None of the values below was calculated or measured; each is a machine-learned estimate of what the named method would yield. Some random noise has been added.

Question: For NiAl(110) in contact with FeSi-type CoSi(001) across an interface containing 11.3 atoms of S per square nanometre (remark: this method has passed no lab check, and failed one on pairs that react), what is the relaxed separation work in estimated r2SCAN+rVV10? Answer: about 1.05 J/m2.
Next is a film of Be(0001) on B-ended aluminium diboride-type NbB2(0001) with F at an areal density of 6.9 nm^-2 at the interface (remark: not checked against measurements), where estimated r2SCAN puts the separation energy per unit area (after relaxation, impurity kept on the side that minimizes the energy) at 1.9 J/m².
Evaluating the relaxed adhesion energy (work per area to split the interface, minimized over which surface keeps the impurity) for the RuAl(110)-on-WC-ended ζ-Fe2N-type W2C(110) interface carrying 0.17 ML of F (remark: not checked against measurements) with estimated r2SCAN gives 3.0 J/m2.
Density functional theory with estimated r2SCAN+rVV10 puts the relaxed work of adhesion for Si2N2O(010) (sinoite structure) coated with Cu(001), with 10.5 atoms/nm² of S at the boundary (remark: this method failed its lab check) at 1.0 J/m2.
